Rough figures, taken from calculations and perturbed at random

We ran approximate HSE06 hybrid DFT on nitrogen incorporated on the oxygen sublattice next to silicon incorporated on the hafnium sublattice in HfO2 (Pca21) and found that its transition level ε(1+/1-) measured down from the CBM is 3.56 eV. We ran approximate HSE06 hybrid DFT on carbon incorporated on the oxygen sublattice next to sulfur incorporated on the oxygen sublattice in beta-Ga2O3 and found that its E_bind (energy released on pairing) for C(O)^{0} + S(O)^{0} → (C(O)-S(O))^{0} is 1.3 eV. We ran approximate HSE06 hybrid DFT on gallium incorporated on the silicon sublattice next to phosphorus incorporated on the silicon sublattice in α-quartz SiO2 (P3221) and found that its E_bind (energy released on pairing) for neutral pair from neutral constituents is 6.4 eV. When carbon incorporated on the oxygen sublattice next to titanium incorporated on the hafnium sublattice in ordered Hf0.5Zr0.5O2 (Pc) (an ordered alloy) is calculated with approximate HSE06 hybrid DFT, the E_bind (energy released on pairing) for C(O)^{2-} + Ti(Hf)^{0} → (C(O)-Ti(Hf))^{2-} is 1.07 eV. When C on O's site next to Zn on Al's site in alpha-Al2O3 (R-3c) is calculated with approximate HSE06 hybrid DFT (remark: C_O–Zn_Al(+3) has rearranged away from the named sites; C_O(+4) may not be converged), the E_bind (energy released on pairing) for C(O)^{4+} + Zn(Al)^{1-} → (C(O)-Zn(Al))^{3+} is 3.59 eV. When F on C's site next to a vacancy of Si in 4H-SiC (P63mc) is calculated with approximate HSE06 hybrid DFT (remark: v_Si can rearrange into a lower defect), the E_bind (energy released on pairing) for F(C)^{1+} + V(Si)^{3-} → (F(C)-V(Si))^{2-} is 4.45 eV. When germanium incorporated on the zirconium sublattice next to yttrium incorporated on the zirconium sublattice in monoclinic ZrO2 (P21/c) is calculated with approximate HSE06 hybrid DFT, the E_bind (energy released on pairing) for Ge(Zr)^{0} + Y(Zr)^{1-} → (Ge(Zr)-Y(Zr))^{1-} is 0.19 eV.